Q: What does ML-r²SCAN+D4 give for C$_{18}$H$_{24}$CdN$_{10}$O$_{6}$ (P$\bar{1}$, No. 2)?
A: The K$_{0}$ is 15.4 GPa.

Q: What does ML-DFT-r2SCAN give for Y2Rh2Ge (C2/c)?
A: The K$_{0}$ is 112 GPa.

Q: What does ML-DFT-r2SCAN give for Ag$_{6}$Au$_{5}$Ca$_{16}$Pd$_{2}$ (Cmcm, No. 63)?
A: The K$_{0}$ is 40.5 GPa.

Task: estimate the ML-DFT-r2SCAN result for AlIr$_{6}$Sc (P4/mmm, No. 123).
Answer: K$_{0}$ 278 GPa